# Predictions of a model fitted to DFT for possibly hypothetical materials

ML-r²SCAN+rVV10 with HSE06 band edges gives Fm-3m SrO(100) on P-3m1 ZrSe2(0001) a CBO (SrO − ZrSe2) of 3.68 eV.

ML-r²SCAN+rVV10 with HSE06 band edges gives the SrHBr (001) [P4/nmm]/BiGaO3 (001) [Pcca] heterojunction a CBO (SrHBr − BiGaO3) of 2.39 eV.

ML-r²SCAN+rVV10 with HSE06 band edges predicts that the Ca2Ga2O5 (010) [Ima2]/MgSiN2 (100) [Pna21] heterojunction has a CBO (Ca2Ga2O5 − MgSiN2) of -2.27 eV.

ML-r²SCAN+rVV10 with HSE06 band edges predicts that the AgBr (100) [Fm-3m]/V2MoO8 (010) [Cmm2] heterojunction has a CBO (AgBr − V2MoO8) of 1.23 eV.

ML-r²SCAN+rVV10 with HSE06 band edges predicts that P-3m1 Ge2Sb2Te5(0001) on R-3m Sb2Te3(0001) has a CBO (Ge2Sb2Te5 − Sb2Te3) of 0.24 eV.

ML-r²SCAN+rVV10 with HSE06 band edges gives the Al5C3N (0001) [P63/mmc]/CaMgC2O6 (10-11) [R-3] heterojunction a CBO (Al5C3N − CaMgC2O6) of -1.30 eV.

ML-r²SCAN+rVV10 with HSE06 band edges gives the AlSb (110) [F-43m]/MnTe (0001) [P63/mmc] heterojunction a CBO (AlSb − MnTe) of 0.32 eV.

ML-r²SCAN+rVV10 with HSE06 band edges predicts that the InGaP2 (112) [P-4m2] [zincblende (110)]/AlGa3N4 (010) [Cm] [wurtzite (11-20)] heterojunction has a CBO (InGaP2 − AlGa3N4) of -0.59 eV.

ML-r²SCAN+rVV10 with HSE06 band edges gives the CuPN2 (101) [I-42d]/ZnAs (001) [Pbca] heterojunction a CBO (CuPN2 − ZnAs) of 1.21 eV.

ML-r²SCAN+rVV10 with HSE06 band edges gives the Mg2Sn (111) [Fm-3m]/CdZnTe2 (100) [P-4m2] [zincblende (110)] heterojunction a CBO (Mg2Sn − CdZnTe2) of -0.37 eV.

ML-r²SCAN+rVV10 with HSE06 band edges gives the AlGaAs2 (001) [P-4m2] [zincblende (100)]/WS2 (0001) [P63/mmc] heterojunction a CBO (AlGaAs2 − WS2) of 0.91 eV.

ML-r²SCAN+rVV10 with HSE06 band edges gives R-3m TlErS2(0001) on P-4m2 Ga2AsP(100) [zincblende (110)] (remark: 4f levels left out) a CBO (TlErS2 − Ga2AsP) of 0.59 eV.

ML-r²SCAN+rVV10 with HSE06 band edges predicts that the CaF2 (111) [Fm-3m]/InPO4 (010) [Cmcm] heterojunction has a CBO (CaF2 − InPO4) of 3.98 eV.

ML-r²SCAN+rVV10 with HSE06 band edges gives Fm-3m PbF2(110) on C2/m SrBi2O4(100), fit 2 a CBO (PbF2 − SrBi2O4) of 0.65 eV.

ML-r²SCAN+rVV10 with HSE06 band edges predicts that the AlN (10-10) [P63mc]/BaS (100) [Fm-3m] heterojunction, coincidence cell 2 has a CBO (AlN − BaS) of 2.16 eV.

ML-r²SCAN+rVV10 with HSE06 band edges predicts that the CaZn2As2 (0001) [P-3m1]/Ta3N5 (110) [Cmcm] heterojunction has a CBO (CaZn2As2 − Ta3N5) of 0.77 eV.

ML-r²SCAN+rVV10 with HSE06 band edges predicts that the SiO2 (100) [I-42d]/CdSnAs2 (110) [I-42d] heterojunction has a CBO (SiO2 − CdSnAs2) of 3.66 eV.

ML-r²SCAN+rVV10 with HSE06 band edges gives Fm-3m AgBr(110) on Fm-3m Ba2MgWO6(110) a CBO (AgBr − Ba2MgWO6) of -0.99 eV.

ML-r²SCAN+rVV10 with HSE06 band edges predicts that the WS2 (0001) [P63/mmc]/MgO (100) [Fm-3m] heterojunction has a CBO (WS2 − MgO) of -4.24 eV.

ML-r²SCAN+rVV10 with HSE06 band edges predicts that the WS2 (0001) [P63/mmc]/MgGeN2 (100) [Pna21] heterojunction, coincidence cell 2 has a CBO (WS2 − MgGeN2) of -1.73 eV.

ML-r²SCAN+rVV10 with HSE06 band edges gives Fm-3m GeTe(111) on I4/mmm Cs2HgO2(001) a CBO (GeTe − Cs2HgO2) of -2.57 eV.

ML-r²SCAN+rVV10 with HSE06 band edges predicts that the ZnCN2 (110) [I-42d]/RbI (110) [Fm-3m] heterojunction has a CBO (ZnCN2 − RbI) of 0.02 eV.

ML-r²SCAN+rVV10 with HSE06 band edges predicts that the SrCl2 (110) [Fm-3m]/CdTe (100) [F-43m] heterojunction has a CBO (SrCl2 − CdTe) of 2.43 eV.

ML-r²SCAN+rVV10 with HSE06 band edges gives the Li2S (110) [Fm-3m]/ZnAl2S4 (110) [Fd-3m] heterojunction, coincidence cell 2 a CBO (Li2S − ZnAl2S4) of 1.33 eV.

ML-r²SCAN+rVV10 with HSE06 band edges gives the CsF (100) [Fm-3m]/Ba3V2O8 (0001) [R-3m] heterojunction a CBO (CsF − Ba3V2O8) of 0.49 eV.

ML-r²SCAN+rVV10 with HSE06 band edges predicts that the BaSiN2 (010) [Cmce]/MgWO4 (010) [P2/c] heterojunction has a CBO (BaSiN2 − MgWO4) of 3.17 eV.

ML-r²SCAN+rVV10 with HSE06 band edges gives the AlAs (110) [F-43m]/CaF2 (110) [Fm-3m] heterojunction a CBO (AlAs − CaF2) of -1.32 eV.

ML-r²SCAN+rVV10 with HSE06 band edges gives the Bi2O2Te (103) [I4/mmm]/BaHCl (101) [P4/nmm] heterojunction, coincidence cell 4 a CBO (Bi2O2Te − BaHCl) of -2.37 eV.

ML-r²SCAN+rVV10 with HSE06 band edges gives Cmcm BaPdS2(110) on R-3m YOF(0001) a CBO (BaPdS2 − YOF) of -2.17 eV.

ML-r²SCAN+rVV10 with HSE06 band edges gives the Ba3In2O6 (001) [I4/mmm]/ZnO (10-10) [P63mc] heterojunction a CBO (Ba3In2O6 − ZnO) of -0.16 eV.

ML-r²SCAN+rVV10 with HSE06 band edges predicts that the CuBr (100) [F-43m]/CuInTe2 (001) [I-42d] heterojunction has a CBO (CuBr − CuInTe2) of 0.88 eV.

ML-r²SCAN+rVV10 with HSE06 band edges gives F-43m AlAs(110) on R-3m BaGeF6(10-10) a CBO (AlAs − BaGeF6) of -0.57 eV.